| formula | symmetry | theory | hydrostatic bulk modulus [GPa] |
|---|---|---|---|
| ScMoRh6 | P4/mmm | ML-r2SCAN | 248 |